Learned estimates of DFT results for real and hypothetical materials (not first-principles results).

crystal  space group  case  method  result
monoclinic AlB7Ni4O2Se14  #4  at a temperature of 300 K  ML-r2SCAN+U  frequency at 50% cumulative lattice thermal conductivity 41.6 cm-1
monoclinic Ga5LuO12Tl2  #4  -  ML-r²SCAN  net spin moment 0.000 Bohr magnetons per atom